crystal  functional  remark  formation energy [eV/atom]
amorphous La56Si44 oxynitride with 37% N  ML-r2SCAN  a learned potential made the glass  -2.6
amorphous Si92Mg8 oxynitride with 37% N  ML-r2SCAN  a learned potential made the glass  -2.1
melt-quenched amorphous S86Sb10Ge4  ML-r²SCAN+D3  a learned potential made the glass  0.0
amorphous Si92Ti8 oxynitride with 29% N  ML-r2SCAN  a learned potential made the glass  -2.3
melt-quenched amorphous Te70As10Sb8Se8Ge4  ML-r²SCAN+D3  a learned potential made the glass  0.1
melt-quenched amorphous La2O3-SiO2 (molar ratio 37.9:62.1)  ML-r2SCAN  a learned potential made the glass  -3.4
melt-quenched amorphous Te59Se21Ga13Si7  ML-r²SCAN+D3  a learned potential made the glass  -0.1
melt-quenched amorphous Ga0.86Al0.14O0.95N0.37  ML-r2SCAN  a learned potential made the glass  -1.9